Estimates for ideal, clean interfaces

| formula | method | remark | result |
|---|---|---|---|
| aluminum(001)/barium tungstate (101) | ML-estimated r2SCAN+rVV10 | this method failed a lab check: a work of adhesion's change between two substrates | work of separation (WoS) 0.6 J/m2 |
| Pm-3m ZrIr3(100) on Pnma CaZrO3(010) | ML-estimated r2SCAN+rVV10 | this method failed a lab check: work of separation | work of interfacial separation 2.6 J/m2 |
| Fd-3m LaNi2(100) on P63/mmc Tm(10-10) | ML-estimated r2SCAN+rVV10 | - | work of interfacial separation 2.8 J/m2 |
| TmIn3(111) [Pm-3m] on a zirconium(0001) [P6_3/mmc] substrate | ML-estimated r2SCAN+rVV10 | - | work of interfacial separation 2.9 J/m2 |
| aluminum(001)/cobalt disilicide (110) | ML-estimated r2SCAN+rVV10 | this method has passed no lab check, and failed one on pairs that react | work of separation (WoS) 2.7 J/m2 |
| MgSe2(100) [Pa-3] on a barium zirconate (100) [Pm-3m] substrate | ML-estimated r2SCAN+rVV10 | - | work of interfacial separation 0.7 J/m2 |
| V6Si5(010) [Ibam] on a molybdenum diphosphide (021) [Cmc2_1] substrate | ML-estimated r2SCAN+rVV10 | - | work of interfacial separation 3.7 J/m2 |
| silver hexafluorotantalate (001) [P4_2/mcm] on a K2PtS2(001) [Immm] substrate | ML-estimated r2SCAN+rVV10 | - | work of interfacial separation 1.1 J/m2 |
| manganese antimonide (10-10) [P6_3/mmc] on a copper indium sulfide (101) [I-42d] substrate | ML-estimated r2SCAN+rVV10 | this method failed a lab check: work of separation | work of interfacial separation 1 J/m2 |
| bismuth(0001) [R-3m] on a boron nitride (0001) [P6_3/mmc] substrate | ML-estimated r2SCAN+rVV10 | this method failed a lab check: work of separation | work of interfacial separation 0.3 J/m2 |
| Y2BiO2(101) [I4/mmm] on an iron(110) [Im-3m] substrate | ML-estimated r2SCAN+rVV10 | - | work of interfacial separation 1.7 J/m2 |
| CaPtO3(010) [Cmcm] on a SrMg2N2(0001) [P-3m1] substrate | ML-estimated r2SCAN+rVV10 | - | work of interfacial separation 1.5 J/m2 |
| Ru5Si3(010) [Pbam] on a Na3AgO2(110) [Ibam] substrate | ML-estimated r2SCAN+rVV10 | this method failed a lab check: work of separation | work of interfacial separation 1.9 J/m2 |
| Fm-3m ThP(100) on R-3m Ca2AsI(10-14) | ML-estimated r2SCAN+rVV10 | this method failed a lab check: work of separation | work of interfacial separation 0.5 J/m2 |
| molybdenum(110) [Im-3m] on a gallium arsenide (100) [F-43m] substrate | ML-estimated r2SCAN+rVV10 | this method failed a lab check: work of separation | work of interfacial separation 3.2 J/m2 |
| magnesium silicon arsenide (001) [I-42d] on a lanthanum oxyfluoride (001) [P4/nmm] substrate | ML-estimated r2SCAN+rVV10 | - | work of interfacial separation 1.4 J/m2 |
| zirconium silicon selenide (001) [P4/nmm] on a lanthanum oxychloride (001) [P4/nmm] substrate | ML-estimated r2SCAN+rVV10 | this method failed a lab check: work of separation | work of interfacial separation 0.2 J/m2 |
| trinickel silicide (100) [Pm-3m] on a strontium sulfide (100) [Fm-3m] substrate | ML-estimated r2SCAN+rVV10 | this method failed a lab check: work of separation | work of interfacial separation 1.4 J/m2 |
| ErMg(100) [Pm-3m] on a Cu3Au(111) [Pm-3m] substrate | ML-estimated r2SCAN+rVV10 | - | work of interfacial separation 2.9 J/m2 |
| Fd-3m HfMo2(111) on Immm Sr2PdO3(001) | ML-estimated r2SCAN+rVV10 | this method failed a lab check: work of separation | work of interfacial separation 2 J/m2 |
| Ba3P4(010) [Fdd2] on a platinum(II) sulfide (110) [P4_2/mmc] substrate | ML-estimated r2SCAN+rVV10 | - | work of interfacial separation 1.6 J/m2 |
| PtTe(0001) [R-3m] on a praseodymium dihydride (111) [Fm-3m] substrate | ML-estimated r2SCAN+rVV10 | - | work of interfacial separation 1.5 J/m2 |
| ZrMo2(111) [Fd-3m] on an erbium(10-10) [P6_3/mmc] substrate | ML-estimated r2SCAN+rVV10 | - | work of interfacial separation 3.8 J/m2 |
| trimolybdenum silicide (110) [Pm-3n] on a Si2CN4(100) [Aea2] substrate | ML-estimated r2SCAN+rVV10 | this method failed a lab check: work of separation | work of interfacial separation 2.4 J/m2 |